compound & space group & case & functional & remark & (+/0) donor level above the valence band [eV] \\
\hline
CdAg$_2$GeTeS$_3$ & Cm & point defect H$_\text{i}$ & ML-r²SCAN+rVV10 with HSE06 band edges & further charges may be stable & 1.1 \\
In$_4$CdP$_4$Te & R3m & point defect Sn$_\text{In}$ & ML-r²SCAN+rVV10 with HSE06 band edges & further charges may be stable & 0.8 \\
Cd$_4$MgS$_5$ & I$\bar{4}$ & point defect In$_\text{Cd}$ & ML-HSE06 & further charges may be stable & 2.6 \\
Ga3AlO6 & P-1 & Si on Al's site & ML-DD-RSH-CAM & further charges may be stable & 6.2 \\
CdTl$_2$CsF$_5$ & Immm & point defect F$_\text{Cd}$ & ML-DD-RSH-CAM & further charges may be stable & 1.5 \\
Th$_3$CeO$_8$ & I$\bar{4}$3m & point defect N$_\text{O}$ & ML-r²SCAN with HSE06 band edges & further charges may be stable & 1.6 \\
HfTi3AlPb4ClO13 & I4mm & O vacancy & ML-DD-RSH-CAM & further charges may be stable & 3.5 \\
AsN$_9$ & P2$_1$/c & point defect H$_\text{i}$ & ML-r²SCAN+rVV10 with HSE06 band edges & further charges may be stable & 2.1 \\
Hg2ZnS3 & Cmc21 & interstitial Hg & ML-HSE06 & further charges may be stable & 1.3 \\
cubic hafnium vanadate & Pa$\bar{3}$ & point defect W$_\text{V}$ & ML-r²SCAN with HSE06 band edges & further charges may be stable & 3.5 \\
Ca5Ta4O15 & P-3m1 & interstitial O & ML-r²SCAN with HSE06 band edges & further charges may be stable & 1.2 \\
Sr$_2$MnF$_6$ & P$\bar{3}$m1 & point defect O$_\text{F}$ & ML-HSE06 & further charges may be stable & 0.9 \\